Values estimated by a neural network for known or invented materials (not calculations).

melt-quenched amorphous aluminum silicon oxide (Si/(Al+Si) = 0.42) | an ML model of a learned potential | ρ_mass: 2.56 g cm⁻³
melt-quenched amorphous Ga–Si–Se–S (9 at.% Ga, 5 at.% Si, 77 at.% Se and 9 at.% S) | an ML model of a learned potential | ρ_mass: 3.88 g cm⁻³
melt-quenched amorphous silicon lanthanum strontium titanium oxide (La/(Si+La+Sr+Ti) = 0.36, Sr/(Si+La+Sr+Ti) = 0.08, Ti/(Si+La+Sr+Ti) = 0.03) | an ML model of a learned potential | ρ_mass: 4.12 g cm⁻³
amorphous Sb44Al32Ta24 oxide | an ML model of a learned potential | ρ_mass: 4.79 g cm⁻³